| compound | method | remark | result |
|---|---|---|---|
| junction between BaZrO₃ and PbSn₀.₇₅Hf₀.₂₅O₃, strained to K₀.₅Ag₀.₅NbO₃ (001) | an ML model of a dielectric-dependent hybrid with spin–orbit coupling | this method failed a lab check | ΔE_c (PbHf₀.₂₅Sn₀.₇₅O₃ relative to BaZrO₃) -1.00 eV |
| β-AlIn0.5Ga0.5O3/β-Al1.5Ga0.5O3 on β-Al0.75Ga1.25O3(−201) | an ML model of a dielectric-dependent hybrid with spin–orbit coupling | this method failed a lab check | ΔE_c (β-Al₁.₅Ga₀.₅O₃ relative to β-AlIn₀.₅Ga₀.₅O₃) 1.06 eV |
| junction between LaSc₀.₅Ga₀.₅O₃ and Sr₀.₅Ba₀.₅TiO₃, strained to LaGaO₃ (001) | an ML model of a dielectric-dependent hybrid with spin–orbit coupling | this method failed a lab check | ΔE_c (Ba₀.₅Sr₀.₅TiO₃ relative to LaGa₀.₅Sc₀.₅O₃) -3.11 eV |
| junction between PbTiO₃ and LaIn₀.₅Ga₀.₅O₃, strained to CaHfO₃ (001) | an ML model of a dielectric-dependent hybrid with spin–orbit coupling | this method failed a lab check | ΔE_c (LaGa₀.₅In₀.₅O₃ relative to PbTiO₃) 1.87 eV |
| junction between β-Ga₁.₅Al₀.₅O₃ and β-Al₀.₇₅In₀.₅Ga₀.₇₅O₃, strained to β-In₀.₅Ga₁.₅O₃ (2̄01) | an ML model of a dielectric-dependent hybrid with spin–orbit coupling | this method failed a lab check | ΔE_c (β-Al₀.₇₅In₀.₅Ga₀.₇₅O₃ relative to β-Al₀.₅Ga₁.₅O₃) 0.08 eV |
| junction between β-Al₀.₂₅In₀.₂₅Ga₁.₅O₃ and β-Ga₁.₂₅Al₀.₇₅O₃, strained to β-Al₀.₂₅Ga₁.₇₅O₃ (2̄01) | an ML model of a dielectric-dependent hybrid with spin–orbit coupling | this method failed a lab check | ΔE_c (β-Al₀.₇₅Ga₁.₂₅O₃ relative to β-Al₀.₂₅In₀.₂₅Ga₁.₅O₃) 0.50 eV |
| junction between SrSn₀.₅Zr₀.₅O₃ and Ca₀.₅Sr₀.₅ZrO₃, strained to PbSnO₃ (001) | an ML model of a dielectric-dependent hybrid with spin–orbit coupling | this method failed a lab check | ΔE_c (Sr₀.₅Ca₀.₅ZrO₃ relative to SrZr₀.₅Sn₀.₅O₃) -0.62 eV |
| junction between β-Al₀.₅In₀.₂₅Ga₁.₂₅O₃ and β-Sc₂O₃, strained to β-Al₀.₇₅In₀.₂₅GaO₃ (2̄01) | an ML model of a dielectric-dependent hybrid with spin–orbit coupling | this method failed a lab check | ΔE_c (β-Sc₂O₃ relative to β-Al₀.₅In₀.₂₅Ga₁.₂₅O₃) 1.03 eV |
| β-Ga2O3/β-AlIn0.25Ga0.75O3 on β-Al1.5In0.5O3(010) | an ML model of a dielectric-dependent hybrid with spin–orbit coupling | this method failed a lab check | ΔE_c (β-AlIn₀.₂₅Ga₀.₇₅O₃ relative to β-Ga₂O₃) 0.62 eV |
| Sr0.5Pb0.5Zr0.25Ti0.75O3/Ca0.5Pb0.5SnO3 on Sr0.5Pb0.5Zr0.25Ti0.75O3(001) | an ML model of a dielectric-dependent hybrid with spin–orbit coupling | this method failed a lab check | ΔE_c (Ca₀.₅Pb₀.₅SnO₃ relative to Sr₀.₅Pb₀.₅Zr₀.₂₅Ti₀.₇₅O₃) 0.60 eV |
| CaSnO3/La0.5Bi0.5In0.5Y0.5O3 on SrHf0.75Ti0.25O3(001) | an ML model of a dielectric-dependent hybrid with spin–orbit coupling | this method failed a lab check | ΔE_c (La₀.₅Bi₀.₅In₀.₅Y₀.₅O₃ relative to CaSnO₃) 1.08 eV |
| junction between β-Ga₁.₂₅Al₀.₇₅O₃ and β-Ga₁.₇₅In₀.₂₅O₃, strained to β-Al₁.₂₅In₀.₂₅Ga₀.₅O₃ (001) | an ML model of a dielectric-dependent hybrid with spin–orbit coupling | this method failed a lab check | ΔE_c (β-In₀.₂₅Ga₁.₇₅O₃ relative to β-Al₀.₇₅Ga₁.₂₅O₃) -0.86 eV |
| junction between LaGaO₃ and PbSnO₃, strained to NdScO₃ (001) | an ML model of a dielectric-dependent hybrid with spin–orbit coupling | this method failed a lab check | ΔE_c (PbSnO₃ relative to LaGaO₃) -1.75 eV |
| junction between β-AlGa₀.₇₅In₀.₂₅O₃ and β-Al₀.₇₅In₀.₅Ga₀.₇₅O₃, strained to β-Ga₂O₃ (2̄01) | an ML model of a dielectric-dependent hybrid with spin–orbit coupling | this method failed a lab check | ΔE_c (β-Al₀.₇₅In₀.₅Ga₀.₇₅O₃ relative to β-AlIn₀.₂₅Ga₀.₇₅O₃) -0.42 eV |
| junction between PbSn₀.₂₅Hf₀.₇₅O₃ and Pb₀.₅Ba₀.₅HfO₃, strained to SrZrO₃ (001) | an ML model of a dielectric-dependent hybrid with spin–orbit coupling | this method failed a lab check | ΔE_c (Ba₀.₅Pb₀.₅HfO₃ relative to PbHf₀.₇₅Sn₀.₂₅O₃) 0.65 eV |
| junction between La₀.₅Y₀.₅Al₀.₇₅In₀.₂₅O₃ and NaSbO₃, strained to SrTiO₃ (001) | an ML model of a dielectric-dependent hybrid with spin–orbit coupling | this method failed a lab check | ΔE_c (NaSbO₃ relative to La₀.₅Y₀.₅Al₀.₇₅In₀.₂₅O₃) -4.04 eV |
| junction between LaLuO₃ and PbSn₀.₅Hf₀.₅O₃, strained to SrHfO₃ (001) | an ML model of a dielectric-dependent hybrid with spin–orbit coupling | this method failed a lab check | ΔE_c (PbHf₀.₅Sn₀.₅O₃ relative to LaLuO₃) -3.02 eV |
| β-Al1.5In0.5O3/β-AlIn0.5Ga0.5O3 on β-Al0.5In0.25Ga1.25O3(001) | an ML model of a dielectric-dependent hybrid with spin–orbit coupling | this method failed a lab check | ΔE_c (β-AlIn₀.₅Ga₀.₅O₃ relative to β-Al₁.₅In₀.₅O₃) -0.67 eV |
| junction between β-Ga₁.₅Al₀.₅O₃ and β-Ga₀.₇₅Al₁.₂₅O₃, strained to β-Al₀.₂₅Ga₁.₇₅O₃ (2̄01) | an ML model of a dielectric-dependent hybrid with spin–orbit coupling | this method failed a lab check | ΔE_c (β-Al₁.₂₅Ga₀.₇₅O₃ relative to β-Al₀.₅Ga₁.₅O₃) 0.70 eV |
| junction between Y₀.₅La₀.₅ScO₃ and La₀.₅Bi₀.₅In₀.₅Y₀.₅O₃, strained to SrZr₀.₅Hf₀.₅O₃ (001) | an ML model of a dielectric-dependent hybrid with spin–orbit coupling | this method failed a lab check | ΔE_c (La₀.₅Bi₀.₅In₀.₅Y₀.₅O₃ relative to La₀.₅Y₀.₅ScO₃) -1.27 eV |
| β-AlIn0.25Ga0.75O3/β-Ga2O3 on β-Al0.75In0.5Ga0.75O3(−201) | an ML model of a dielectric-dependent hybrid with spin–orbit coupling | this method failed a lab check | ΔE_c (β-Ga₂O₃ relative to β-AlIn₀.₂₅Ga₀.₇₅O₃) -0.65 eV |
| junction between PbHfO₃ and BiLu₀.₅Al₀.₅O₃, strained to KNbO₃ (001) | an ML model of a dielectric-dependent hybrid with spin–orbit coupling | this method failed a lab check | ΔE_c (BiAl₀.₅Lu₀.₅O₃ relative to PbHfO₃) 0.25 eV |
| junction between β-Al₀.₅In₀.₂₅Ga₁.₂₅O₃ and β-AlGa₀.₇₅In₀.₂₅O₃, strained to β-Al₁.₂₅In₀.₅Ga₀.₂₅O₃ (2̄01) | an ML model of a dielectric-dependent hybrid with spin–orbit coupling | this method failed a lab check | ΔE_c (β-AlIn₀.₂₅Ga₀.₇₅O₃ relative to β-Al₀.₅In₀.₂₅Ga₁.₂₅O₃) 0.34 eV |
| junction between β-Ga₁.₂₅Al₀.₇₅O₃ and β-Al₁.₂₅In₀.₂₅Ga₀.₅O₃, strained to β-AlIn₀.₂₅Ga₀.₇₅O₃ (010) | an ML model of a dielectric-dependent hybrid with spin–orbit coupling | this method failed a lab check | ΔE_c (β-Al₁.₂₅In₀.₂₅Ga₀.₅O₃ relative to β-Al₀.₇₅Ga₁.₂₅O₃) -0.05 eV |